Estimates from a network trained on simulations for real and hypothetical materials.

formula	symmetry	case	functional	remark	result
cubic CaSe (100)/tetragonal BaO2 (001) interface	-	-	ML-r²SCAN+rVV10	this method failed a lab check	work of separation 0.50 J m-2
CrO3	P21/c, no. 14	(100) facet	ML-r²SCAN+U	-	surface energy per unit area 0.11 J m-2
monolayer SnO on Al(100)	-	-	ML-r²SCAN+rVV10	-	unrelaxed work of adhesion 0.51 J m-2
Ba5Si2O8F2	P21/c, no. 14	-	ML-r²SCAN+rVV10	-	B_0 74 GPa
amorphous Si44Nb31Sr25 oxide	-	-	ML-r²SCAN with HSE06's shift	a learned potential made the glass; this method failed a lab check	predicted E_g (Tauc) 4.68 eV
germanium-antimony-tellurium glass (54 at.% Ge, 5 at.% Sb and 41 at.% Te)	-	-	ML-r²SCAN with HSE06's shift	a learned potential made the glass; this method failed a lab check	predicted E_g (Tauc) 0.33 eV
amorphous N60Ge40 oxynitride with 50% N	-	-	ML-r²SCAN+rVV10	a learned potential made the glass	material density 3.50 g/cm^3
CaSbO2F	Cmcm	-	ML-r²SCANh	-	optical dielectric constant 3.54
IrCa3	I4/mmm, no. 139	-	ML-r2SCAN meta-GGA	-	plasma frequency ω_p 3.09 eV
FePO3F	P21/c, no. 14	Bi replacing Fe	ML-r²SCAN+rVV10 with HSE06 band edges	further charges may be stable	(0/-1) charge transition level above the VBM 2.98 eV
Y7LaO12	C2/c, no. 15	Mg replacing Y	ML-HSE06 hybrid DFT	further charges may be stable	(0/-1) charge transition level above the VBM 0.89 eV
Sr2ScSbO6	P21/c	-	ML-r2SCAN meta-GGA	-	m_e* 0.66 m0